Estimates from a network trained on simulations for materials that may not exist (not first-principles results)

| Compound | Method | Remark | Barrier height Φ<sub>Bn</sub> [eV] |
|---|---|---|---|
| Ga (100) (Cmce) contact to InS (010) (Pnnm) | ML-r²SCAN+rVV10 with HSE06 band edges | this method failed a lab check | 0.83 |
| I4/m Ti5Te4(110) on P21/m HfSe3(001) | ML-r²SCAN+rVV10 with HSE06 band edges | this method failed a lab check | 0.23 |
| VTc (110) (Pm-3m) contact to Sb<sub>2</sub>S<sub>3</sub> (100) (Pnma), fit 2 | ML-r²SCAN+rVV10 with HSE06 band edges | this method failed a lab check | 0.86 |
| SrTl (111) (Pm-3m) contact to V<sub>2</sub>MoO<sub>8</sub> (010) (Cmm2) | ML-r²SCAN+rVV10 with HSE06 band edges | this method failed a lab check | -0.20 |
| Pa-3 PdAs2(110) on I41/amd TiO2(112) | ML-r²SCAN+rVV10 with HSE06 band edges | this method failed a lab check | 0.28 |
| TaO<sub>2</sub> (100) (P4<sub>2</sub>/mnm) contact to CdSnAs<sub>2</sub> (110) (I-42d) | ML-r²SCAN+rVV10 with HSE06 band edges | this method failed a lab check | -0.38 |
| YPt<sub>3</sub> (110) (Pm-3m) contact to CsHgF<sub>3</sub> (110) (Pm-3m) | ML-r²SCAN+rVV10 with HSE06 band edges | this method failed a lab check | 0.07 |
| WC (10-10) (P-6m2) contact to B<sub>6</sub>P (01-12) (R-3m) | ML-r²SCAN+rVV10 with HSE06 band edges | this method failed a lab check | 1.08 |
| MgPd (110) (Pm-3m) contact to LiO (0001) (P6<sub>3</sub>/mmc) | ML-r²SCAN+rVV10 with HSE06 band edges | this method failed a lab check | 2.77 |
| WC (10-10) (P-6m2) contact to AlInN<sub>2</sub> (100) (Pmc2<sub>1</sub>) [wurtzite (11-20)] | ML-r²SCAN+rVV10 with HSE06 band edges | this method failed a lab check | 0.15 |
| PdCoO<sub>2</sub> (01-12) (R-3m) contact to ZrOS (100) (P2<sub>1</sub>3) | ML-r²SCAN+rVV10 with HSE06 band edges | this method failed a lab check | 1.80 |
| Fm-3m Au(111) on I41/a ZrGeO4(103), fit 3 | ML-r²SCAN+rVV10 with HSE06 band edges | this method failed a lab check | 3.09 |
| V<sub>2</sub>AlC (0001) (P6<sub>3</sub>/mmc) contact to CuPN<sub>2</sub> (100) (I-42d) | ML-r²SCAN+rVV10 with HSE06 band edges | this method failed a lab check | 2.03 |
| Mg (10-11) (P6<sub>3</sub>/mmc) contact to BiGaO<sub>3</sub> (001) (Pcca) | ML-r²SCAN+rVV10 with HSE06 band edges | this method failed a lab check | 0.25 |
| Im-3m Mo(100) on Pnma InSbS3(001) | ML-r²SCAN+rVV10 with HSE06 band edges | this method failed a lab check | 0.55 |
| FePd (101) (P4/mmm) contact to AlN (0001)A (P6<sub>3</sub>mc) | ML-r²SCAN+rVV10 with HSE06 band edges | this method failed a lab check | 3.03 |
| Pd<sub>7</sub>Se<sub>2</sub> (100) (P2<sub>1</sub>/c) contact to InGaSb<sub>2</sub> (001) (P-4m2) [zincblende (100)] | ML-r²SCAN+rVV10 with HSE06 band edges | this method failed a lab check | 0.15 |
| Tc (0001) (P6<sub>3</sub>/mmc) contact to BaMg<sub>2</sub>Sb<sub>2</sub> (10-11) (P-3m1), fit 2 | ML-r²SCAN+rVV10 with HSE06 band edges | this method failed a lab check | 0.14 |
| PdCoO<sub>2</sub> (01-12) (R-3m) contact to GeSe (100) (Pnma) | ML-r²SCAN+rVV10 with HSE06 band edges | this method failed a lab check | 0.72 |
| TiN (100) (Fm-3m) contact to SrSiO<sub>3</sub> (10-1) (C2/c) | ML-r²SCAN+rVV10 with HSE06 band edges | this method failed a lab check | 1.13 |
| B<sub>13</sub>C<sub>2</sub> (0001) (R-3m) contact to SrN<sub>2</sub>O<sub>6</sub> (111) (Pa-3) | ML-r²SCAN+rVV10 with HSE06 band edges | this method failed a lab check | 1.26 |
| ScPt<sub>3</sub> (100) (Pm-3m) contact to BaTe (100) (Fm-3m) | ML-r²SCAN+rVV10 with HSE06 band edges | this method failed a lab check | 0.64 |
| Na (100) (Im-3m) contact to ZnTe (100) (F-43m), fit 2 | ML-r²SCAN+rVV10 with HSE06 band edges | this method failed a lab check | 0.70 |
| Ti<sub>2</sub>GaC (0001) (P6<sub>3</sub>/mmc) contact to LaCuOS (101) (P4/nmm) | ML-r²SCAN+rVV10 with HSE06 band edges | this method failed a lab check | 0.89 |